Within ML-HSE06, Ge2SbTe4MoSe4 (space group No. 9) is found to have a refractive index anisotropy (Δn) of 0.632.
Cs2KAuCl6 (space group No. 139) was studied in ML-HSE06, where its refractive index anisotropy (Δn) equals 0.150.
CuPdP2O7 (space group No. 15) was studied in ML-r2SCAN and HSE06, where its refractive index anisotropy (Δn) equals 0.107.
Sr3Te2Se (space group No. 164) was studied in ML-r2SCAN and r2SCAN+rVV10, where its refractive index anisotropy (Δn) equals 0.006.
KNa2V3O9 (space group No. 2) was studied in ML-HSE06, where its refractive index anisotropy (Δn) equals 0.148.
Within ML-HSE06, TiBe4Zn4O9 (space group No. 8) is found to have a refractive index anisotropy (Δn) of 0.100.
BaFeB3O7 (space group No. 67) was studied in ML-HSE06, where its refractive index anisotropy (Δn) equals 0.044.
V2O3(TeO4)2 (space group No. 15) was studied in ML-r2SCAN, where its refractive index anisotropy (Δn) equals 0.254.
Within ML-HSE06, zinc metasilicate (space group No. 2) is found to have a refractive index anisotropy (Δn) of 0.040.
Within ML-HSE06, CsHf6O2(CN2)3F15 (space group No. 8) is found to have a refractive index anisotropy (Δn) of 0.288.
bismuth orthotantalate (space group No. 88) was studied in ML-HSE06, where its refractive index anisotropy (Δn) equals 0.076.
CaAs3S4 (space group No. 160) was studied in ML-HSEsol, of the electrons alone, at long wavelengths, where its refractive index anisotropy (Δn) equals 0.380.
Within ML-r2SCAN, of the electrons alone, at long wavelengths, Li11ZrSb5 (space group P41) is found to have a refractive index anisotropy (Δn) of 0.044.
Ag2Y2HfSe6 (space group No. 162) was studied in ML-HSE06, where its refractive index anisotropy (Δn) equals 0.156.
Within ML-HSE06, Mg15PtS16 (space group Im-3m) is found to have a refractive index anisotropy (Δn) of 0.001.
Within ML-r2SCAN, of the electrons alone, at long wavelengths, CaAlAsF2 (space group P3m1) is found to have a refractive index anisotropy (Δn) of 0.437.
Within ML-r2SCAN, potassium fluoborate (space group No. 62) is found to have a refractive index anisotropy (Δn) of 0.004.
LaAlV2O8 (space group No. 164) was studied in ML-HSE06, where its refractive index anisotropy (Δn) equals 0.044.
Within ML-r2SCANh, of the electrons alone, at long wavelengths, BaGa2Se4 (space group No. 70) is found to have a refractive index anisotropy (Δn) of 0.213.
Within ML-HSE06, BaMnNb2O8 (space group No. 12) is found to have a refractive index anisotropy (Δn) of 0.146.
CuSrO2 (space group Cmme) was studied in ML-r2SCAN and HSE06, where its refractive index anisotropy (Δn) equals 0.500.
Within ML-r2SCAN+U and HSE06, Mg3TiO4 (space group No. 10) is found to have a refractive index anisotropy (Δn) of 0.223.
Within ML-HSE06, of the electrons alone, at long wavelengths, SrSe2O7 (space group P21) is found to have a refractive index anisotropy (Δn) of 0.024.
Within ML-r2SCAN, LiNdZrSe4 (space group No. 129) is found to have a refractive index anisotropy (Δn) of 0.213.
Ba2OS (space group No. 129) was studied in ML-r2SCAN and r2SCAN+rVV10, where its refractive index anisotropy (Δn) equals 0.038.
SrGeRuO6 (space group No. 163) was studied in ML-HSE06, where its refractive index anisotropy (Δn) equals 0.512.
Within ML-HSE06, MgVP2O7 (space group No. 14) is found to have a refractive index anisotropy (Δn) of 0.026.
Within ML-HSE06, Se8H8F2MoN4 (space group No. 98) is found to have a refractive index anisotropy (Δn) of 0.060.
Eu2Be2SiO7 (space group No. 1) was studied in ML-r2SCANh, of the electrons alone, at long wavelengths, where its refractive index anisotropy (Δn) equals 0.061.
Within ML-r2SCAN, LiTiCoSi (space group F-43m) is found to have a refractive index anisotropy (Δn) of 0.005.
Within ML-HSE06, AsYS3 (space group No. 11) is found to have a refractive index anisotropy (Δn) of 0.345.
CsMgF3 (space group P21/c) was studied in ML-HSE06, where its refractive index anisotropy (Δn) equals 0.008.